Estimated by a model fitted to DFT

According to estimated r2SCAN+rVV10, orthorhombic Sr$_3$GeO(010)/monoclinic LuNbO$_4$(010) has a work of separation (WoS) of 1.16 J m⁻².
At the estimated r2SCAN+rVV10 level, tetragonal Ni$_3$P(110)/monoclinic CuAl(11-2) shows a work of separation (WoS) of 2.74 J m⁻².
At the estimated r2SCAN+rVV10 level, L12 NbRh$_3$(110)/tetragonal ZnGa$_2$Se$_4$(100) (remark: this method failed a lab check: work of separation) shows a work of separation (WoS) of 1.88 J m⁻².
According to estimated r2SCAN+rVV10, cubic BeSe(100)/pyroxene-type BiGaO$_3$(100) has a work of separation (WoS) of 1.58 J m⁻².
At the estimated r2SCAN+rVV10 level, the α-cristobalite-structured SiO$_2$(111)–Na(110) interface (remark: this method failed a lab check: a work of adhesion's change between two substrates) shows an interfacial cleavage energy of 1.14 J m⁻².
According to estimated r2SCAN+rVV10, hexagonal MnBi(10-10)/cubic Mg$_2$Sn(110) (remark: this method failed a lab check: work of separation) has a work of separation (WoS) of 0.86 J m⁻².
According to estimated r2SCAN+rVV10, orthorhombic FeAl$_6$(001)/tetragonal MnAl(001) has a work of separation (WoS) of 3.49 J m⁻².
According to estimated r2SCAN+rVV10, rhombohedral CaCN$_2$(11-20)/tetragonal AlGaAs$_2$(100) [zincblende (110)] has a work of separation (WoS) of 1.17 J m⁻².